Values estimated by a neural network for real and hypothetical materials.

Within ML-r2SCAN with HSE06's shift, amorphous Si38Sb27Zn20W15 oxide (remark: a learned potential made the glass; this method failed a lab check) is found to have an estimated optical band gap (Tauc) of 4.20 eV.
Co-B-Sc glass (14 at.% B and 12 at.% Sc, balance Co) was studied in ML-DFT-r2SCAN (remark: a learned potential made the glass; the modulus is about 15% above a fully relaxed glass's), where its modulus of elasticity in tension equals 143 GPa.
Within ML-r2SCAN+rVV10, an orthorhombic ScAlN2 (010) [wurtzite (10-10)]/tetragonal Sr3Ti2O7 (001) stack (remark: this method failed a lab check) is found to have a work of separation of 1.50 J/m².
The (130) surface of K4Na2Sn3Br18 (Imm2) was studied in ML-r2SCAN+rVV10, where its surface formation energy equals 0.17 J/m².
Ba5Ca7Al5N13(011) (P2_1/c) was studied in ML-DFT-r2SCAN, where its surface formation energy equals 0.91 J/m².
Mg3Nb16CdSe32 (P-6m2) was studied in ML-DFT-r2SCAN, where its formation energy equals -1.04 eV/atom.
a trigonal BeF2 (10-10)/cubic SrN2O6 (100) stack was studied in ML-r2SCAN+rVV10 (remark: this method failed a lab check), where its work of separation equals 0.89 J/m².
Within ML-DFT-r2SCAN, the Cr2AlC–6H-SiC (0001) interface is found to have a specific interface energy γ_i of 1.63 J/m².
amorphous Te-Ge-S-Si (26 at.% Ge, 21 at.% S and 6 at.% Si, balance Te) was studied in ML-r2SCAN with HSE06's shift (remark: a learned potential made the glass; this method failed a lab check), where its estimated optical band gap (Tauc) equals 0.72 eV.
Within ML-r2SCAN+rVV10 with HSE06 band edges, the cubic AlP (111)A/tetragonal LuPO4 (100) interface is found to have a VBO (AlP relative to LuPO4) of 3.98 eV.
Within ML-DFT-r2SCAN, a film of BeY on amorphous SiO2 (remark: a learned potential made the glass; this method failed a lab check) is found to have a WF_eff of 3.18 eV.
Within ML-r2SCAN+rVV10, amorphous Se-Te-Ge-Si (27 at.% Te, 23 at.% Ge and 7 at.% Si, balance Se) (remark: a learned potential made the glass) is found to have a density (d) of 4.49 g/cm3.
Within an ML model of a dielectric-dependent hybrid + SOC, β-Al1.5Ga0.5O3/β-AlIn0.25Ga0.75O3 on β-Ga2O3(−201) (remark: this method failed a lab check) is found to have a CBO (β-AlIn0.25Ga0.75O3 relative to β-Al1.5Ga0.5O3) of -0.56 eV.
Zr2Nb3Ge4(100) (P2_1/c) was studied in an ML model of the study of adsorption in HSE06 (starting from r2SCAN's structures), where its HSE06 adsorption energy of CO equals -1.80 eV.
Within ML-r2SCAN+rVV10, 1L-WSSe (S side down)/Ti2CCl2 is found to have a work of separation without relaxation of 0.29 J/m².
The (100) facet of ScAlO3 (scandium orthoaluminate) (Cmcm) (from the bulk band edges) was studied in ML-DFT-r2SCAN, where its IP equals 6.40 eV.
a film of crystalline Au3Mo on amorphous HfO2 was studied in ML-DFT-r2SCAN (remark: a learned potential made the glass), where its ideal work of separation with unrelaxed surfaces equals 1.31 J/m².
Within ML-RPBE, the (10-11) surface of Cu12SbC3 (R3c) is found to have a H adsorption energy (RPBE) of -0.33 eV.
Within ML-r2SCAN with HSE06 band edges, N on S's site in Ag2ZnSnSeS3 (P1) (in the growth that favours it most) (remark: further charges may be stable) is found to have a defect formation energy E^f for a mid-gap Fermi level of 3.44 eV.
a two-layer Sr2FeO3Cl slab was studied in ML-r2SCAN+rVV10 (remark: this method failed a lab check), where its work of separation equals 0.349 J/m².
Within ML-r2SCAN with HSE06 band edges, a N-for-O substitution (NO) in SiO2 (silicon(IV) oxide) (C222_1) (Δμ at the growth limit of lowest defect ΔH_f) (remark: further charges may be stable) is found to have a defect formation energy E^f for a mid-gap Fermi level of 2.59 eV.
Within ML-r2SCAN and HSE06, MgFe2PdO5 (P-1) is found to have a total (electronic + ionic) dielectric constant of 13.3.
Within ML-DFT-r2SCAN, Y3AgC (Imma) is found to have a plasma energy of 2.10 eV.
amorphous Si92Mg8 oxynitride with 36% N was studied in an ML model of a learned potential, where its mass per unit volume equals 2.61 g/cm3.